Estimates, from a fitted model

For each compound: ML-estimated thermal conductivity [W/(m K)]; ML-estimated shear modulus [GPa]
PrTm3GaAgS8 = 0.87, 34
CaTa5Si5 = 13.1, 110
AgScTe2 = 1.00, 20
In3PtF13 = 1.78, 23
TaSe12 = 0.96, 10
Na0.05Li0.95LuW2O8 = 2.99, 44
CeLuPb3O9 = 2.08, 55
PS2Tl = 1.13, 9
AlGeTe3 = 1.05, 16
PrSbSe2O = 1.44, 27
CuH2 = 5.9, 28
BaGa2GeO6 = 2.66, 51
SrCu2Se2 = 1.29, 24
Ca2YbBi2 = 1.64, 24
RbTe3Ag5 = 0.193, 11
Cu4Pr3V13O36 = 2.39, 41
K2PdSe2 = 1.68, 14
MgAgO3 = 7.8, 62
TaCu3O4 = 1.95, 27
Cd4Zr3S10 = 1.43, 24
Y0.09Eu0.91Pd3S4 = 2.14, 33
Na2Ce2MgS5 = 1.58, 27
NaNOF2 = 1.32, 10
Hg3SO4 = 1.51, 16
Cs2As2S6 (Immm, #71) = 1.01, 6.2
Sr5CaSe6 = 4.24, 30
KCa2V3Cu2O12 = 2.14, 36
Ca2Mg3ZnGe3P8 = 2.56, 34
Ba3Hf2S7 (P42/mnm, #136) = 0.96, 34
Al0.33In0.67As = 6.3, 33
Co2O = 18.6, 45
Sb2Te0.9Hf0.1O2 = 1.13, 27